Approximate values from a learned model for possibly hypothetical materials (not calculations)

Q: What does ML-r2SCAN meta-GGA give for BaMg3O4 [P63/mmc]?
A: The average linear thermal expansion coefficient at 300 K is 12.3 ×10⁻⁶ K⁻¹.

Q: What does ML-r²SCAN, quasi-harmonic to first order give for ScZrN$_2$ (scandium zirconium nitride) [R$\bar{3}$m]?
A: The direction-averaged linear expansion coefficient α$_L$(300 K) computed with the r2SCAN functional is 6.9 ×10⁻⁶ K⁻¹.

Q: What does ML-r²SCAN, quasi-harmonic to first order give for InY(BO$_3$)$_2$ [P2$_1$/c]?
A: The direction-averaged linear expansion coefficient α$_L$(300 K) computed with the r2SCAN functional is 4.9 ×10⁻⁶ K⁻¹.

Q: What does ML-r²SCAN, quasi-harmonic to first order give for Sr2AgAl4Ge3 [P-4m2]?
A: The direction-averaged linear expansion coefficient α$_L$(300 K) computed with the r2SCAN functional is 17.1 ×10⁻⁶ K⁻¹.

Task: estimate the ML-r²SCAN, quasi-harmonic to first order result for V3Co3GaGe [Ia-3].
Answer: direction-averaged linear expansion coefficient α$_L$(300 K) computed with the r2SCAN functional 9.3 ×10⁻⁶ K⁻¹

Q: What does ML-r²SCAN, quasi-harmonic to first order give for Ca$_6$CoO$_7$ (calcium cobalt oxide) [R$\bar{3}$]?
A: The direction-averaged linear expansion coefficient α$_L$(300 K) computed with the r2SCAN functional is 13.1 ×10⁻⁶ K⁻¹.

Q: What does ML-r²SCAN, quasi-harmonic to first order give for Zn$_5$N$_3$ (zinc nitride) [R$\bar{3}$]?
A: The direction-averaged linear expansion coefficient α$_L$(300 K) computed with the r2SCAN functional is 12.3 ×10⁻⁶ K⁻¹.

Task: estimate the ML-r²SCAN+U result for Mo2P4O15 [P21/c].
Answer: average linear thermal expansion coefficient at 300 K 8.4 ×10⁻⁶ K⁻¹

Q: What does ML-r²SCAN, quasi-harmonic to first order give for the Cu-Ag compound CuAg$_8$ [I4/mmm]?
A: The direction-averaged linear expansion coefficient α$_L$(300 K) computed with the r2SCAN functional is 19.8 ×10⁻⁶ K⁻¹.

Task: estimate the ML-r²SCAN+rVV10, quasi-harmonic to first order result for Rb$_{26}$AgSb$_9$ (rubidium silver antimonide) [P6$_3$/mcm].
Answer: direction-averaged linear expansion coefficient α$_L$(300 K) computed with the r2SCAN functional 29.0 ×10⁻⁶ K⁻¹

Q: What does ML-r²SCAN, quasi-harmonic to first order give for the Sc-Ni-Os compound Sc$_3$Ni$_2$Os$_4$ [C2/m]?
A: The direction-averaged linear expansion coefficient α$_L$(300 K) computed with the r2SCAN functional is 7.3 ×10⁻⁶ K⁻¹.

Task: estimate the ML-r²SCAN, quasi-harmonic to first order result for Sr2NiRh4N4 [Fmmm].
Answer: direction-averaged linear expansion coefficient α$_L$(300 K) computed with the r2SCAN functional 9.0 ×10⁻⁶ K⁻¹